Surrogate-model predictions (not first-principles results).

ML-HSE06 run on BaMg2Mn12O24 (barium magnesium manganese oxide) (space group No. 44), (011) surface, from the bulk band edges finished: ionisation energy = 5.86 eV
ML-r2SCAN run on Ca6ZrO8 (calcium zirconium oxide) (space group No. 59), (012) surface, from the bulk band edges finished: ionisation energy = 4.76 eV
ML-HSE06 run on Sm2OS2(001) (space group No. 14), from the bulk band edges (remark: 4f levels left out) finished: ionisation energy = 6.57 eV
ML-r²SCAN+rVV10 run on Ca2IrH5 (calcium iridium hydride) (space group No. 107), (101) surface, from the bulk band edges finished: ionisation energy = 2.92 eV
ML-r2SCAN run on LuY3Po6 (space group P21/m), (001) surface, from the bulk band edges finished: ionisation energy = 4.68 eV
ML-r2SCAN run on KLi2BN2(110) (space group No. 139), from the bulk band edges finished: ionisation energy = 2.83 eV
ML-HSE06 run on YCuO2 (yttrium copper oxide) (space group No. 166), (01-15) surface, from the bulk band edges finished: ionisation energy = 5.39 eV
ML-r2SCAN run on KAg2F4 (space group C2/c), (100) surface, from the bulk band edges finished: ionisation energy = 5.72 eV
ML-r²SCAN+U run on RbMgCl3·2H2O(011) (space group No. 2), from the bulk band edges finished: ionisation energy = 7.37 eV
ML-r2SCAN run on La4PtO7 (lanthanum platinum oxide) (space group No. 12), (20-1) surface, from the bulk band edges finished: ionisation energy = 4.31 eV
ML-HSE06 run on TaCoO3 (tantalum cobalt oxide) (space group No. 14), (010) surface, from the bulk band edges finished: ionisation energy = 5.44 eV
ML-r2SCAN run on Ba3O2S(10-11) (space group No. 164), from the bulk band edges finished: ionisation energy = 3.69 eV
ML-r2SCAN run on CsSbB2O6 (space group Pmn21), (010) surface, from the bulk band edges finished: ionisation energy = 6.47 eV
ML-HSE06 run on Sr2ZnAs2 (strontium zinc arsenide) (space group No. 23), (010) surface, from the bulk band edges finished: ionisation energy = 3.22 eV
ML-r2SCAN run on La2Sc3V5O20 (space group P-1), (-212) surface, from the bulk band edges finished: ionisation energy = 7.69 eV
ML-r²SCAN+rVV10 run on InAsSe3(001) (space group No. 12), from the bulk band edges finished: ionisation energy = 5.60 eV
ML-r2SCAN run on Sr3Pr2Te6 (strontium praseodymium telluride) (space group No. 139), (001) surface, from the bulk band edges (remark: 4f levels left out) finished: ionisation energy = 4.81 eV
ML-HSE06 run on Ba2Nb2HgB2O11(010) (space group No. 61), from the bulk band edges finished: ionisation energy = 6.62 eV
ML-HSE06 run on Ba3MoO6 (barium molybdenum oxide) (space group No. 148), (01-12) surface, from the bulk band edges finished: ionisation energy = 4.66 eV
ML-r²SCAN+rVV10 run on LiBa2GaO4 (lithium barium gallium oxide) (space group No. 11), (10-1) surface, from the bulk band edges finished: ionisation energy = 3.93 eV
ML-HSE06 run on CuAuSeS3(10-1) (space group No. 11), from the bulk band edges finished: ionisation energy = 5.97 eV
ML-HSE06 run on ordered Na0.5Li0.5GaH2F6(102) (space group No. 4), from the bulk band edges finished: ionisation energy = 11.45 eV
ML-HSE06 run on Ag4SnHg2Ge2Te4Se11(010) (space group No. 42), from the bulk band edges finished: ionisation energy = 5.47 eV
ML-r2SCAN run on TiO2 (titania) (space group No. 12), (110) surface, from the bulk band edges finished: ionisation energy = 7.69 eV
ML-HSE06 run on Ba3Tb2O5Cl2(103) (space group No. 139), from the bulk band edges (remark: 4f levels left out) finished: ionisation energy = 4.66 eV
ML-r²SCAN+rVV10 run on Cs3PS4(120) (space group No. 62), from the bulk band edges finished: ionisation energy = 4.26 eV
ML-r²SCAN+U run on Mn3SiO4Cl2(210) (space group No. 62), from the bulk band edges finished: ionisation energy = 6.39 eV
ML-HSE06 run on Ta7NiSb8As8(1-11) (space group No. 1), from the bulk band edges finished: ionisation energy = 5.02 eV
ML-r2SCAN run on FrBa2ReSn2F18(110) (space group No. 129), from the bulk band edges finished: ionisation energy = 6.22 eV
ML-HSE06 run on GaTaO4 (space group P2/c), (010) surface, from the bulk band edges finished: ionisation energy = 8.36 eV
ML-r²SCAN+rVV10 run on C8H18N2O4(112) (space group No. 64), from the bulk band edges finished: ionisation energy = 6.19 eV
ML-r²SCAN+rVV10 run on MgO (space group P63/mmc), (11-24) surface, from the bulk band edges finished: ionisation energy = 5.43 eV